| crystal | method | result |
|---|---|---|
| PbClF(001) (P4/nmm) with a ZrS$_{3}$(001) (P2$_{1}$/m) overlayer, fit 2 | ML-r2SCAN+rVV10 with HSE06 band edges | VBO (ZrS$_{3}$ − PbClF) 1.43 eV |
| HgCdO$_{2}$(100) (C2/m) with a KCl(100) (Fm$\bar{3}$m) overlayer | ML-r2SCAN+rVV10 with HSE06 band edges | VBO (KCl − HgCdO$_{2}$) -1.55 eV |
| NaBr(100) (Fm$\bar{3}$m) with an OsP$_{2}$(101) (Pnnm) overlayer | ML-r2SCAN+rVV10 with HSE06 band edges | VBO (OsP$_{2}$ − NaBr) 2.44 eV |
| CdZnTe$_{2}$(100) (P$\bar{4}$m2) [zincblende (110)] with a Cu$_{2}$O(110) (Pn$\bar{3}$m) overlayer | ML-r2SCAN+rVV10 with HSE06 band edges | VBO (Cu$_{2}$O − CdZnTe$_{2}$) -0.07 eV |